Neural-network predictions for known or invented materials (not simulated directly)

[ML-r2SCAN] La3LuO6 (110) [No. 12], from the bulk band edges: ionisation energy = 4.41 eV
[ML-r2SCAN] YRh5 on InAlAs2(001): interfacial energy = -0.67 J m-2
[ML-r2SCAN+rVV10] Fe (110)/CaMg2As2 (10-11) interface, coincidence cell 2 (remark: this method failed a lab check): ideal work of separation = 1.43 J m-2
[ML-r2SCAN] GdYTi2O6 (001) [No. 26]: surface energy σ = 1.39 J m-2
[ML-r2SCAN] Cd2ZrO4 (110) [No. 91]: ionisation energy = 5.74 eV
[ML-HSE06] amorphous Ga–Ge–Si–Se–S (3 at.% Ga, 22 at.% Ge, 12 at.% Si, 7 at.% Se and 56 at.% S) (remark: a learned potential made the glass): estimated electronic gap not counting tail states = 2.87 eV
[ML-r2SCAN+rVV10 with HSE06 band edges] Nb2O5 (100)/BaCu2S2 (101): valence-band offset (Nb2O5 minus BaCu2S2) = -3.42 eV
[ML-r2SCAN] C4H4CuN2O4Re [P21/c], (100) surface: ionisation energy = 4.72 eV